Task: estimate the ML-r²SCAN result for the ErGa₃/Si(111) contact, with Zr segregated at the interface.
Answer: interface energy 0.2 J/m²

Task: estimate the ML-r²SCAN result for ScAs on SiGe(110).
Answer: interface energy 1.0 J/m²

Q: What does ML-r²SCAN give for the ZrSi₂/GaN(0001) contact?
A: The interface energy is 0.6 J/m².

Task: estimate the ML-r²SCAN result for the ScRe₂/SiGe(001) contact.
Answer: interface energy 0.3 J/m²

Q: What does ML-r²SCAN give for the MgAu/Ge(111) contact?
A: The interface energy is 0.7 J/m².

Q: What does ML-r²SCAN give for the YCu₂/diamond(110) contact?
A: The interface energy is 3.6 J/m².

Task: estimate the ML-r²SCAN result for YPd3 on AlN(10-10).
Answer: interface energy 1.7 J/m²

Task: estimate the ML-r²SCAN result for the MoAl₅/Ge(110) contact.
Answer: interface energy 1.1 J/m²

Q: What does ML-r²SCAN give for the TaTe₂/ZnS(001) contact?
A: The interface energy is 0.8 J/m².

Q: What does ML-r²SCAN give for the Rh₂P/Si(001) contact?
A: The interface energy is 0.3 J/m².

Task: estimate the ML-r²SCAN result for the LaZn/Si(001) contact, with Sc segregated at the interface.
Answer: interface energy -0.6 J/m²

Task: estimate the ML-r²SCAN result for the IrO₂/AlGaN₂(0001) contact.
Answer: interface energy -2.6 J/m²

Q: What does ML-r²SCAN give for the YIr/InAlP₂(001) contact?
A: The interface energy is -0.5 J/m².

Task: estimate the ML-r²SCAN result for ScRh3 on InGaAs2(001).
Answer: interface energy 0.0 J/m²

Task: estimate the ML-r²SCAN result for the GdSi₂/4H-SiC(000-1) contact.
Answer: interface energy 1.5 J/m²

Task: estimate the ML-r²SCAN result for the Pt₂Ge/diamond(001) contact.
Answer: interface energy 4.0 J/m²

Q: What does ML-r²SCAN give for the Hf₂Ga/AlGaSb₂(110) contact?
A: The interface energy is 0.7 J/m².

Task: estimate the ML-r²SCAN result for the ScGe/ZnO(000-1) contact.
Answer: interface energy -5.4 J/m²

Q: What does ML-r²SCAN give for the Zr₃Cu₄Si₂/Si(110) contact, with N segregated at the interface?
A: The interface energy is 0.1 J/m².

Task: estimate the ML-r²SCAN result for the Lu/CdZnTe₂(110) contact.
Answer: interface energy -1.7 J/m²

Q: What does ML-r²SCAN give for the LaZn/diamond(110) contact?
A: The interface energy is 3.3 J/m².

Q: What does ML-r²SCAN give for the PtAl₂/ZnO(000-1) contact?
A: The interface energy is -2.5 J/m².

Task: estimate the ML-r²SCAN result for the PdSn₄/Ga₂AsP(001) contact.
Answer: interface energy 0.7 J/m²

Q: What does ML-r²SCAN give for the Ti₃Pd₅/O-terminated diamond(001) contact?
A: The interface energy is -4.3 J/m².